Formula  Theory  Energy per unit interface area [J m⁻²]
AlAs (110) contacted by TiPdGe  ML-DFT (r2SCAN)  0.94
6H-SiC (0001) contacted by TiS  ML-DFT (r2SCAN)  1.65
AlAs (110) contacted by TiSi  ML-DFT (r2SCAN)  1.17
PdCu3 on Cd2SeTe(001)  ML-DFT (r2SCAN)  0.78
GaN (0001) contacted by PdCoO₂  ML-DFT (r2SCAN)  -1.58
InP (100) contacted by Sc₂Pt  ML-DFT (r2SCAN)  -0.73
3C-SiC (100) contacted by BaSi₆  ML-DFT (r2SCAN)  1.16
GaN (0001̄) contacted by Y₅Si₃  ML-DFT (r2SCAN)  0.26